The ML-estimated elastic stiffness constant C13 of P-62m LuIrGa takes the value 113 GPa.